Rough figures, taken from calculations and perturbed at random

Task: estimate the approximate HSE06 result for a nearest-neighbor Mg_{Hf}–Al_{Hf} pair in baddeleyite-type HfO2 (remark: the host may rearrange around Al_Hf–Mg_Hf(0)).
Answer: binding energy of the complex for neutral pair from neutral constituents (energy released on pairing) 1.35 eV

Q: What does approximate HSE06 give for a nearest-neighbor S_{N}–Mg_{Ga} pair in wurtzite GaN?
A: The binding energy of the complex for Fermi level at the valence band maximum (energy released on pairing) is 0.23 eV.

Q: What does approximate HSE06 give for B on C's site next to interstitial O in 4H-SiC (space group P63mc)?
A: The binding energy of the complex for B_{C}^0 + O_{i}^+ → (B_{C}-O_{i})^+ (energy released on pairing) is 3.9 eV.

Task: estimate the approximate HSE06 result for a nearest-neighbor S_{Si}–B_{Si} pair in diamond cubic Si (space group Fd-3m).
Answer: binding energy of the complex for B_{Si}^- + S_{Si}^2+ → (B_{Si}-S_{Si})^+ (energy released on pairing) 0.35 eV

Task: estimate the approximate HSE06 result for Si on Hf's site next to Ta on Hf's site in HfZrO4 (space group Pc) (an ordered alloy).
Answer: binding energy of the complex for neutral pair from neutral constituents (energy released on pairing) 0.25 eV